Estimates for ideal, clean interfaces

| Formula | Method | Remark | W_sep [J m⁻²] |
|---|---|---|---|
| trigonal Ta2C(10-10)/loellingite FeAs2(010) | estimated r²SCAN+rVV10 | this method failed a lab check: work of separation | 3.73 |
| C49 ZrSi2(021)/tetragonal TiAl(001) | estimated r²SCAN+rVV10 | - | 3.9 |
| hexagonal NbN(10-10)/orthorhombic BaI2(101) | estimated r²SCAN+rVV10 | this method failed a lab check: work of separation | 0.34 |
| CuZn(110) on top of Ta2O5(100) | estimated r²SCAN+rVV10 | this method failed a lab check: a work of adhesion's change between two substrates | 0.75 |
| hexagonal Pd2Ge(10-10)/hexagonal ZrNi3(10-10) | estimated r²SCAN+rVV10 | - | 3.53 |
| Fm-3m HfC(100) on C2/m TaSb2(10-1) | estimated r²SCAN+rVV10 | - | 0.87 |
| orthorhombic LaRh(001)/cubic Rb2Se(110) | estimated r²SCAN+rVV10 | this method failed a lab check: work of separation | 0.8 |
| orthorhombic CrB(111)/Cu3Au-type PaIr3(100) | estimated r²SCAN+rVV10 | - | 4.79 |
| orthorhombic LaOS(110)/trigonal La2O2S(0001) | estimated r²SCAN+rVV10 | - | 0.78 |
| P63/mmc Co(10-10) on Pnma NiSi(111) | estimated r²SCAN+rVV10 | - | 4.16 |
| I41/a HfGeO4(001) on Fm-3m LiCl(100) | estimated r²SCAN+rVV10 | - | 1.04 |
| rutile RuO2(110)/trigonal Ni2In3(01-11) | estimated r²SCAN+rVV10 | - | 1.88 |
| hexagonal NdGa2(10-11)/orthorhombic KCuO2(110) | estimated r²SCAN+rVV10 | this method failed a lab check: work of separation | 2.52 |
| Pm-3m LiTl(100) on Pca21 CoAsS(010) | estimated r²SCAN+rVV10 | this method failed a lab check: work of separation | 1.43 |
| fcc Pb(100)/bcc Cs(100) | estimated r²SCAN+rVV10 | - | 0.53 |
| P213 CoSi(110) on P-6m2 TaN(10-10) | estimated r²SCAN+rVV10 | - | 1.65 |